MgAl10Ga3Ag8 (space group I4/mmm) was studied in ML-r2SCAN, quasi-harmonic to first order, where its average linear CTE at 300 K (r2SCAN) equals 17.6 10⁻⁶/K.
CaSi2O5 (space group P21/c) was studied in ML-r2SCAN+rVV10, quasi-harmonic to first order, where its average linear CTE at 300 K (r2SCAN) equals 7.7 10⁻⁶/K.